# A fitted model's guesses (not calculations)

Compound; Space group; System; Theory; Remark; Result
cubic hafnium tungstate; -; H_{i} defect, growth conditions giving the lowest defect formation energy; ML-r2SCAN with HSE06 band edges; further charges may be stable; E_form (E_F at midgap) 0.00 eV
Ba2OSe; P4/nmm, No. 129; V_{Ba} defect, growth conditions giving the lowest defect formation energy; ML-r2SCAN+rVV10 with HSE06 band edges; further charges may be stable; E_form (E_F at midgap) 1.58 eV
BaMg2P2; P-3m1; Sb on Ba's site, in the growth that favours it most; ML-r2SCAN+rVV10 with HSE06 band edges; further charges may be stable; E_form (E_F at midgap) 1.29 eV
CdP2 (cadmium diphosphide); P4_32_12, No. 96; H_{i} defect; an ML model of the study of a defect (r2SCAN, against HSE06's band edges); further charges may be stable; formation energy of the defect with the Fermi level at mid-gap, under growth conditions that favour it 1.55 eV